These calculated values have been blurred a little, so none is exact

With approximate HSE06, we obtain for Sn occupying one Hf site next to Ti at a site normally held by Hf in monoclinic HfO2 a binding energy for Sn_Hf(0) + Ti_Hf(+1) → Sn_Hf–Ti_Hf(+1) of 0.02 eV.